Surrogate-model predictions

Within ML-estimated HSE06, the nearest-neighbour pair of Ta substituting for Si and La on the Si sublattice in beta-Si3N4 (remark: shallow levels aren't counted) is found to have a ε(0/-1) above the valence band maximum of 4.3 eV. Within ML-estimated HSE06, substitutional Fe on the Al site directly beside an extra F atom between lattice sites in corundum (Al2O3) (remark: shallow levels aren't counted) is found to have a (+1/0) level measured from the valence band maximum of 1.03 eV. Interstitial sodium neighboring interstitial vanadium in diamond cubic silicon (Fd-3m, #227) was studied in ML-estimated HSE (remark: shallow levels aren't counted), where its (+1/0) level relative to the valence band maximum equals 0.92 eV. Cd on Ga's site next to La on Ga's site in wurtzite GaN was studied in ML-predicted HSE06 (remark: shallow levels aren't counted), where its transition level above valence band (+1/0) equals 0.1 eV. A nearest-neighbor pair of a Cu interstitial and a Ga_B substitution in bulk hexagonal BN was studied in estimated HSE06 (remark: shallow levels aren't counted), where its +1/0 charge-state transition energy above the VBM equals 3.22 eV. Mg substituting for Zr paired with substitutional As on the O site at nearest-neighbour distance in monoclinic ZrO2 was studied in ML-predicted HSE06 (remark: shallow levels aren't counted), where its +3/+1 level relative to the VBM equals 2.42 eV. Within surrogate HSE06, the Al_Ti-Y_Ti pair in anatase TiO2 (I41/amd) (remark: shallow levels aren't counted) is found to have a ε(+1/0) − E_V of 0.73 eV. Within ML-estimated HSE06, the nearest-neighbour configuration of the V_O defect and a single Cu interstitial in MgO (Fm-3m) (remark: shallow levels aren't counted) is found to have an energy of the 0/-1 transition above the valence band top of 6.06 eV. Within ML-estimated HSE06, substitutional Fe on the Sn site and the C interstitial on neighbouring sites in rutile SnO2 (P42/mnm) (remark: shallow levels aren't counted) is found to have a ε(+4/+2) referenced to the valence band edge of 1.76 eV. Within estimated HSE06, substitutional Ag on the Hf site immediately neighbouring Al occupying one Hf site in m-HfO2 (remark: shallow levels aren't counted) is found to have a transition level above valence band (-2/-3) of 2.26 eV. Si on Al's site next to interstitial Mn in rhombohedral LaAlO3 was studied in surrogate HSE06 (remark: shallow levels aren't counted), where its +1/0 ionization level above the VBM equals 4.71 eV. Within estimated HSE06, Ag replacing a Be atom paired with a Cd_Be substitution in wurtzite BeO (remark: shallow levels aren't counted) is found to have a +1/0 thermodynamic level (from VBM) of 1.23 eV. Ba on Ca's site next to interstitial Cu in fluorite CaF2 was studied in ML-predicted HSE06 (remark: shallow levels aren't counted), where its ε(+2/+1) above the valence band maximum equals 3.27 eV. A single Te atom replacing As and the Sn_Al substitutional defect side by side in zinc-blende AlAs was studied in ML-predicted HSE06 (remark: shallow levels aren't counted), where its thermodynamic charge transition level (+2/0) from the valence band equals 1.82 eV. Cl on O's site next to interstitial Mn in beta-Ga2O3 (C2/m) was studied in estimated HSE06 (remark: shallow levels aren't counted), where its transition level above valence band (+4/+3) equals 1.07 eV. A complex of cadmium in place of one zirconium atom and magnesium on the hafnium site in HfZrO4 (Pc) (an ordered alloy) was studied in surrogate HSE06 (remark: shallow levels aren't counted), where its transition level above valence band (+1/0) equals 0.62 eV. H at an interstitial site immediately neighbouring the Te_Si substitutional defect in 4H-SiC (P63mc) was studied in ML-predicted HSE06 (remark: shallow levels aren't counted), where its +3/+1 level, VBM-referenced equals 0.6 eV. The nearest-neighbour configuration of one Te atom in place of a host P atom and Fe on the In sublattice in zinc-blende InP (F-43m) was studied in ML-predicted HSE06 (remark: shallow levels aren't counted), where its +1/0 level relative to the VBM equals 0.27 eV. The 1NN complex of Al at a site normally held by Zr with the H interstitial in zircon-type ZrSiO4 was studied in surrogate HSE06 (remark: shallow levels aren't counted), where its ε(0/-2) referenced to the valence band edge equals 5.39 eV. Within estimated HSE06, the Si_Se-V_Zn complex in zinc-blende ZnSe (remark: shallow levels aren't counted) is found to have a thermodynamic charge transition level (+2/0) from the valence band of 0.63 eV. La on Al's site next to interstitial H in wurtzite AlN was studied in ML-predicted HSE06 (remark: shallow levels aren't counted), where its ε(+1/-1) referenced to the valence band edge equals 3.5 eV. Within ML-HSE06, the 1NN complex of the Zn_i defect with interstitial Fe in wurtzite ZnO (P63mc) (remark: shallow levels aren't counted) is found to have a thermodynamic +2/+1 level above the valence band of 2.38 eV. Within ML-HSE06, a Ge_i interstitial paired with a Li interstitial in diamond-cubic Ge (Fd-3m) (remark: shallow levels aren't counted) is found to have a +1/-1 ionization level above the VBM of 0.71 eV. A Be atom occupying a Si site paired with a Li atom at an interstitial site in α-quartz SiO2 was studied in ML-estimated HSE06 (remark: shallow levels aren't counted), where its transition level above valence band (0/-1) equals 1.76 eV.